{"formula": "junction between β-Al0.75In0.5Ga0.75O3 and β-Al1.5In0.25Ga0.25O3, (−201) orientation, at the in-plane lattice constant of β-Al0.5Ga1.5O3", "xc": "an ML model of a dielectric-dependent hybrid+SOC", "remark": "this method failed a lab check", "band offset VBM(β-Al0.75In0.5Ga0.75O3) − VBM(β-Al1.5In0.25Ga0.25O3) [eV]": 0.52}
{"formula": "Ta6B5S6", "sg": "P31m, trigonal", "xc": "ML-DFT (r2SCAN)", "predicted energy band gap [eV]": 0.00}
{"formula": "zirconium gallium selenide Zr2GaSe", "sg": "Cmcm, orthorhombic", "case": "(101) surface plane", "xc": "ML-r2SCAN+rVV10", "vacuum work function [eV]": 3.81}
{"formula": "InNbF5", "sg": "Imma", "xc": "ML-hybrid DFT (HSE06)", "predicted energy band gap [eV]": 2.36}
{"formula": "LiTb6Mg22 intermetallic", "sg": "Fm-3m, cubic", "xc": "ML-DFT (r2SCAN)", "intraband plasma frequency [eV]": 2.51}
{"formula": "Ca2N/ZnTe(001) stack", "xc": "ML-DFT (r2SCAN)", "interface energy E_int [J m-2]": -1.27}
{"formula": "a-Si0.61Ca0.39O0.54N0.71", "xc": "ML-DFT (r2SCAN)", "remark": "a learned potential made the glass", "static dielectric constant ε_0": 10.7}
{"formula": "Yb3Ge5 on AlGaN2(0001)", "xc": "ML-DFT (r2SCAN)", "interface energy E_int [J m-2]": 1.36}
{"formula": "calcium strontium titanium oxide Ca7SrTi8O24", "sg": "I4mm, tetragonal", "case": "Ca/Sr site exchange, charge: 0", "xc": "ML-DFT (r2SCAN)", "energy cost of swapping two nearby atoms [eV]": -0.05}
{"formula": "MgIn/Ge(110) stack", "xc": "ML-r2SCAN with HSE06 band edges", "remark": "this method failed a lab check", "φ_Bn [eV]": 0.63}
{"formula": "junction between KNbO3 and BaxSr1−xTiO3 (x = 0.5), (001) orientation, at the in-plane lattice constant of KNbO3", "xc": "an ML model of a dielectric-dependent hybrid+SOC", "remark": "this method failed a lab check", "band offset VBM(KNbO3) − VBM(Ba0.5Sr0.5TiO3) [eV]": -0.18}
{"formula": "BiSiTe3", "sg": "R-3, rhombohedral", "case": "As_Te, at the allowed chemical potentials that minimize its formation energy", "xc": "ML-r2SCAN+rVV10 with HSE06 band edges", "remark": "further charges may be stable", "defect formation energy at mid-gap [eV]": 0.21}
{"formula": "trigonal Ge2Sb2Te5(0001) on cubic MgAl2O4(110)", "xc": "ML-r2SCAN+rVV10", "remark": "this method failed a lab check", "ideal work of separation [J m-2]": 0.37}
{"formula": "beryllium aluminum boride Be5Al3B4", "sg": "Cmmm, orthorhombic", "xc": "ML-DFT (r2SCAN)", "predicted energy band gap [eV]": 0.00}
{"formula": "vanadium iron silicide VFe5Si4", "sg": "P4/mmm, tetragonal", "xc": "ML-r2SCAN, quasi-harmonic to first order", "average linear CTE at 300 K (r2SCAN) [ppm/K]": 7.7}
{"formula": "Sr4PbSe3S4", "sg": "Pmc2_1, orthorhombic", "xc": "ML-r2SCAN+rVV10", "hole mass [m_e]": 0.86}
{"formula": "zirconium titanium oxide ZrTiO3", "sg": "Cc, monoclinic", "xc": "ML-r2SCAN+U", "predicted energy band gap [eV]": 0.79}
{"formula": "fcc Cu(111) contact on tetragonal SnO2(100)", "xc": "ML-r2SCAN+rVV10 with HSE06 band edges", "remark": "this method failed a lab check", "φ_Bn [eV]": -0.21}
{"formula": "Ag2CdSBr2", "sg": "P-1", "xc": "ML-hybrid DFT (HSE06)", "predicted energy band gap [eV]": 2.16}
{"formula": "sodium manganese oxide Na6MnO4", "sg": "P6_3mc, hexagonal", "case": "(11-20) surface plane, from the bulk band edges", "xc": "ML-r2SCAN+U", "VBM depth below vacuum [eV]": 1.91}
{"formula": "Gd2InGaO6", "sg": "P21/c", "xc": "ML-hybrid DFT (HSE06)", "electronic dielectric constant": 4.15}
{"formula": "Sc5SnTe8As3Se3", "sg": "C2/m, monoclinic", "xc": "ML-HSE06+SOC", "electron band mass [m_e]": 0.32}
{"formula": "sodium triniobate", "sg": "Cmcm, orthorhombic", "case": "Na_i", "xc": "ML-DD-RSH-CAM", "remark": "further charges may be stable", "E(+/0) - E_VBM [eV]": 5.28}
{"formula": "V5Si16Mo35", "sg": "P2/m, monoclinic", "xc": "ML-DFT (r2SCAN)", "intraband plasma frequency [eV]": 3.50}